Rough figures, taken from calculations and perturbed at random

approximate HSE06 predicts that P$_{\mathrm{i}}$ diffusion in zircon-type hafnium silicate (net charge +5) (remark: r2SCAN's barrier changed by -0.31 eV from the smaller supercell to the larger, so it may not be converged in the cell's size; In r2SCAN a form with the displaced host atom further from the guest, or the host further rearranged, lies up to 0.6 eV below the lowest compact form) has a migration barrier height along [0 0 1] of 1.22 eV.
approximate r2SCAN predicts that C$_{\mathrm{i}}$ diffusion in zinc-blende indium phosphide (net charge 0, unpaired electrons: 2) (remark: If the spin changes on the way, to 0 unpaired electrons, the barrier in r2SCAN could be as low as 1.05 eV; If the spin changes on the way, to 0 unpaired electrons, the barrier in HSE06 could be as low as 1.12 eV) has an energy barrier for three-dimensional migration of 1.42 eV.
approximate HSE06 predicts that migration of the Ca$_{\mathrm{Zn}}$–V$_{\mathrm{Zn}}$ pair in zinc-blende ZnSe (doubly negative) (remark: The r2SCAN search in 128 sites also met a path whose top is at only about 1.3 eV) has an energy barrier for three-dimensional migration of 1.44 eV.
approximate r2SCAN predicts that Br migration by the interstitial mechanism in Y3Al5O12 (Ia-3d) (garnet, charge -1) (remark: In r2SCAN a form with the displaced host atom further from the guest, or the host further rearranged, lies up to 0.9 eV below the lowest compact form) has an energy barrier for three-dimensional migration of 1.15 eV.
approximate HSE06 predicts that Pd$_{\mathrm{i}}$ diffusion in bulk 2H-tungsten diselenide (net charge 0) has a migration energy in the (0 0 1) plane of 0.85 eV.
approximate r2SCAN gives Sb$_{\mathrm{i}}$ diffusion in zinc-blende boron arsenide (singly positive) an energy barrier for three-dimensional migration of 3.47 eV.
approximate r2SCAN gives migration of the F$_{\mathrm{O}}$–V$_{\mathrm{O}}$ pair in polar orthorhombic hafnium oxide (singly positive) (remark: At the highest saddle the closed shell isn't the lowest electronic state; If the spin changes on the way, to 2 unpaired electrons, the barrier in r2SCAN could be as low as 2.42 eV; If the spin changes on the way, to 2 unpaired electrons, the barrier in HSE06 could be as low as 2.57 eV; In r2SCAN, in the smaller cell, this record's own spin lies at only 1.73 eV at the highest saddle of the path with 2 unpaired electrons) a migration barrier height along [0 0 1] of 2.89 eV.
approximate r2SCAN gives Sn migration by the interstitial mechanism in ZrSiO4 (I41/amd) (zircon-type, charge +4) (remark: In r2SCAN a form with the displaced host atom further from the guest, or the host further rearranged, lies up to 0.6 eV below the lowest compact form) a migration barrier height along [0 0 1] of 0.65 eV.
approximate r2SCAN gives migration of the Y$_{\mathrm{Ga}}$–V$_{\mathrm{Ga}}$ pair in zinc-blende gallium antimonide (triply negative) (remark: The lowest form's or the saddle's largest moves, in the smaller cell and then in HSE06, add up to over 0.8 Å, so HSE06's value is less sure) an energy barrier for three-dimensional migration of 1.21 eV.
approximate HSE06 gives migration of the Ta$_{\mathrm{Sn}}$–V$_{\mathrm{Sn}}$ pair in rutile tin dioxide (triply negative) a migration barrier height along [0 0 1] of 3.89 eV.
approximate r2SCAN predicts that H$_{\mathrm{i}}$ diffusion in tetragonal tin monoxide (singly positive) has a migration energy in the (0 0 1) plane of 0.14 eV.
approximate r2SCAN gives Cr$_{\mathrm{i}}$ diffusion in β-gallium oxide (triply positive, unpaired electrons: 3) (remark: In r2SCAN a form with the displaced host atom further from the guest, or the host further rearranged, lies up to 0.3 eV below the lowest compact form; By the program's test, r2SCAN's top is a crossing of two electronic states, and not a smooth saddle) a migration barrier height along [0 0 1] of 1.75 eV.
approximate HSE06 gives F$_{\mathrm{i}}$ diffusion in diamond-cubic carbon (singly positive) (remark: The program warned of excitonic_instability at the lowest form or on the highest hop, so an electronic state may not be the lowest; At the highest saddle the closed shell isn't the lowest electronic state; If the spin changes on the way, to 2 unpaired electrons, the barrier in HSE06 could be as low as 4.49 eV) an energy barrier for three-dimensional migration of 4.31 eV.
approximate r2SCAN gives Ge migration by the interstitial mechanism in BN (F-43m) (zinc-blende, charge 0) an energy barrier for three-dimensional migration of 5.72 eV.
approximate r2SCAN predicts that La$_{\mathrm{i}}$ diffusion in wurtzite zinc oxide (triply positive) (remark: In r2SCAN a form with the displaced host atom further from the guest, or the host further rearranged, lies up to 0.5 eV below the lowest compact form) has an energy barrier for three-dimensional migration of 1.73 eV.
approximate HSE06 gives F$_{\mathrm{i}}$ diffusion in zinc-blende aluminum arsenide (singly negative) an energy barrier for three-dimensional migration of 1.23 eV.